ML-r2SCAN with HSE06's shift predicts that amorphous Al91Ta7La2 oxide (remark: a learned potential made the glass; this method failed a lab check) has an estimated Tauc-plot optical bandgap of 5.5 eV. ML-r2SCAN with HSE06's shift gives a-Hf-Si-Nb-Ta-O (cation ratio Hf:Si:Nb:Ta = 48:22:22:8) (remark: a learned potential made the glass; this method failed a lab check) an estimated Tauc-plot optical bandgap of 4.5 eV. ML-r2SCAN with HSE06's shift gives a-Zr-Sc-Ge-Mg-O (cation ratio Zr:Sc:Ge:Mg = 57:24:15:4) (remark: a learned potential made the glass; this method failed a lab check) an estimated Tauc-plot optical bandgap of 5.2 eV. ML-r2SCAN with HSE06's shift gives amorphous Ca-doped Al2O3 (19 cation % Ca) (remark: a learned potential made the glass; this method failed a lab check) an estimated Tauc-plot optical bandgap of 5.5 eV. ML-r2SCAN with HSE06's shift gives amorphous Si74Co26 oxynitride with 56% N (remark: a learned potential made the glass; this method failed a lab check) an estimated Tauc-plot optical bandgap of 3.8 eV. ML-r2SCAN with HSE06's shift gives amorphous Ta-doped Al2O3 (23 cation % Ta) (remark: a learned potential made the glass; this method failed a lab check) an estimated Tauc-plot optical bandgap of 5.1 eV. ML-r2SCAN with HSE06's shift gives a-Nb-Ti-Ta-O (cation ratio Nb:Ti:Ta = 68:26:6) (remark: a learned potential made the glass; this method failed a lab check) an estimated Tauc-plot optical bandgap of 4.1 eV. ML-r2SCAN with HSE06's shift gives amorphous Zr56Y44 oxynitride with 20% N (remark: a learned potential made the glass; this method failed a lab check) an estimated Tauc-plot optical bandgap of 3.7 eV.